This document contains no calculations or measurements, only machine-learned estimates of what each named method would give. Some random noise has been added.

What does ML-r2SCAN+rVV10 give for the impurity-modified work of separation of the Os(0001)/Nb2O5(110) (B-type pentoxide type) interface with 8.2 atoms of Cl per square nanometre (remark: this method failed a lab check: a work of adhesion's change between two substrates)? about 0.7 J/m².
The table lists the ML-r2SCAN meta-GGA relaxed separation work (lower of the values for leaving the impurity on the film or on the substrate) for a film of In(101) on VSi-terminated V3Si(001) (A15 type) with a sheet density of 1.3e15 Cl atoms per cm² at the interface (remark: not checked against measurements) as 1.1 J/m².
Note that the ML-r2SCAN+rVV10 film-substrate work of separation (including relaxation, with the impurity remaining on the surface where it is more stable) for the Na(110)/BaO(001) (rock salt type) boundary decorated with C at a coverage of 0.90 ML (remark: this method failed a lab check: a work of adhesion's change between two substrates) is 0.47 J/m².
Using ML-r2SCAN meta-GGA, we find that the work of adhesion (energy per area to part the interface into relaxed surfaces, leaving the impurity where the energy is lower) for the Rh(111)/CoSi(001) (FeSi type) junction incorporating 3.1 atoms of Cl per square nanometre (remark: not checked against measurements) is 1.3 J/m².
Property: film-substrate work of separation (including relaxation, with the impurity remaining on the surface where it is more stable); system: RuAl(110) in contact with MgAl2O4(001) (spinel type) across an interface containing 1.0e15 H atoms per square centimetre (remark: not checked against measurements); ML-r2SCAN meta-GGA value: 0.2 J/m².
Property: relaxed work of separation; system: the Al3Sc(111)/TiSi2(111) (C54 structure) boundary decorated with O impurities at 6.7e14 cm⁻² (remark: this method has passed no lab check, and failed one on pairs that react); ML-r2SCAN+rVV10 value: 0.93 J/m².
In the case of Mo(110) on SiO2(100) (rutile structure) with a sheet density of 3.0e14 N atoms per cm² where the two meet (remark: this method failed a lab check: a work of adhesion's change between two substrates), the work of separation (relaxed, with the impurity staying on whichever surface gives the lower energy) from ML-r2SCAN+rVV10 is about 1.2 J/m².
For the W(110)/Sr-terminated SrVO3(001) (cubic perovskite type) interface with 12.6 atoms/nm² of H (remark: not checked against measurements), we find the ML-r2SCAN meta-GGA relaxed work of separation (impurity left on the energetically preferred surface) to be about 0.2 J/m².
Modelling Zr-terminated ZrB2(0001) (aluminium diboride type) covered first with Cl at 3/4 monolayer coverage and then with Pd(111) (remark: not checked against measurements) with ML-r2SCAN meta-GGA, one finds that the work of separation is about 0.20 J/m².
Modelling the Bi(0001)/Sc-terminated ScB2(0001) (aluminium diboride type) interface with 8.1 H atoms per square nanometre (remark: this method has passed no lab check, and failed one on pairs that react) with ML-r2SCAN+rVV10, one finds that the separation energy per unit area (after relaxation, impurity kept on the side that minimizes the energy) is 0.92 J/m².
